Machine-learning estimates, not calculations

Formula & Functional & Remark & Result \\
\hline
Sr(0001) (P6_3/mmc)/La(0001) (P6_3/mmc) & surrogate r2SCAN+rVV10 & - & separation work 1.18 J m-2 \\
Mo2B(101) (I4/mcm)/V2MoO8(010) (Cmm2) & surrogate r2SCAN+rVV10 & this method failed a lab check: work of separation & separation work 3.33 J m-2 \\
CuSe2(010) (Pnnm)/KLaO2(0001) (R-3m) & surrogate r2SCAN+rVV10 & this method failed a lab check: work of separation & separation work 0.3 J m-2 \\
Fd-3m NdPt2(100) on I41/amd YSi2(001) & surrogate r2SCAN+rVV10 & - & separation work 3.54 J m-2 \\
Fm-3m Na2Te(110) on Pnnm RuSb2(110) & surrogate r2SCAN+rVV10 & - & separation work 0.51 J m-2 \\
CoB(001) (Pnma)/Ru(10-10) (P6_3/mmc) & surrogate r2SCAN+rVV10 & - & separation work 5.05 J m-2 \\
TaB2(0001) (P6/mmm)/YPt2(110) (Fd-3m) & surrogate r2SCAN+rVV10 & - & separation work 4.49 J m-2 \\
Pnma SrRuO3(010) on R-3c LaCuO3(01-12) & surrogate r2SCAN+rVV10 & - & separation work 3.46 J m-2 \\
HfRu(110) (Pm-3m)/Mo2N(100) (I4_1/amd) & surrogate r2SCAN+rVV10 & - & separation work 3.83 J m-2 \\
Lu(0001) (P6_3/mmc)/FeSi(100) (P2_13) & surrogate r2SCAN+rVV10 & this method failed a lab check: work of separation & separation work 4.17 J m-2 \\
IrSi(011) (Pnma)/Hf3Si2(100) (P4/mbm) & surrogate r2SCAN+rVV10 & - & separation work 3.79 J m-2 \\
Fddd TiSi2(111) on Im-3m Nb(111) & surrogate r2SCAN+rVV10 & - & separation work 4.22 J m-2 \\
Nb(100) (Im-3m)/Pd(110) (Fm-3m) & surrogate r2SCAN+rVV10 & - & separation work 4.93 J m-2 \\
TaN(10-10) (P-6m2)/GaGeTe(0001) (R-3m) & surrogate r2SCAN+rVV10 & this method failed a lab check: work of separation & separation work 0.35 J m-2 \\
NbIr(100) (P4/mmm)/ScS(100) (Fm-3m) & surrogate r2SCAN+rVV10 & - & separation work 2.9 J m-2 \\
Hf2S(10-12) (P6_3/mmc)/Cu(111) (Fm-3m) & surrogate r2SCAN+rVV10 & - & separation work 3.28 J m-2 \\
HfIr3(110) (Pm-3m)/NiS(11-20) (R3m) & surrogate r2SCAN+rVV10 & - & separation work 3.07 J m-2 \\
P63/mmc PtSn(10-11) on C2/m Gd3BiO3(001) & surrogate r2SCAN+rVV10 & this method failed a lab check: work of separation & separation work 1.85 J m-2 \\
SrMg2Bi2(10-11) (P-3m1)/CaCO3(0001) (R-3c) & surrogate r2SCAN+rVV10 & - & separation work 0.66 J m-2 \\
W(111) (Im-3m)/FePt(001) (P4/mmm) & surrogate r2SCAN+rVV10 & - & separation work 5.25 J m-2 \\
Co2AlSi2(0001) (P-3m1)/SrPd5(0001) (P6/mmm) & surrogate r2SCAN+rVV10 & - & separation work 4.23 J m-2 \\
TaS2(0001) (P6_3/mmc)/Hf2Si(101) (I4/mcm) & surrogate r2SCAN+rVV10 & - & separation work 2.16 J m-2 \\
P63/mmc Pt2B(0001) on P-6m2 NbN(10-11) & surrogate r2SCAN+rVV10 & - & separation work 4.09 J m-2 \\
HfGe2(010) (Cmcm)/GeSe(001) (Pnma) & surrogate r2SCAN+rVV10 & this method failed a lab check: work of separation & separation work 1.46 J m-2 \\
Zr(0001) bonded to Sr-terminated SrHfO3(101) & surrogate r2SCAN+rVV10 & this method failed a lab check: a work of adhesion's change between two substrates & ideal work of separation (W_sep) 1.58 J m-2 \\
Ta4AlC3(0001) (P6_3/mmc)/TaC(100) (Fm-3m) & surrogate r2SCAN+rVV10 & - & separation work 3.68 J m-2 \\
Pbcn Mo2C(111) on P6/mmm YSi2(10-11) & surrogate r2SCAN+rVV10 & - & separation work 2.88 J m-2 \\
In(101) (I4/mmm)/Ti3B4(001) (Immm) & surrogate r2SCAN+rVV10 & - & separation work 2.61 J m-2 \\
Zr(0001) bonded to β-gallia-structured Ga2O3(010) & surrogate r2SCAN+rVV10 & this method failed a lab check: a work of adhesion's change between two substrates & ideal work of separation (W_sep) 4.22 J m-2 \\
Fm-3m Au(110) on C2/c Ba2ZnO3(001) & surrogate r2SCAN+rVV10 & this method failed a lab check: work of separation & separation work 1.01 J m-2 \\
PdS2(001) (Pbca)/MoSe2(0001) (P6_3/mmc) & surrogate r2SCAN+rVV10 & - & separation work 0.36 J m-2 \\
SrPd5(10-10) (P6/mmm)/RuO2(100) (P4_2/mnm) & surrogate r2SCAN+rVV10 & - & separation work 2.36 J m-2 \\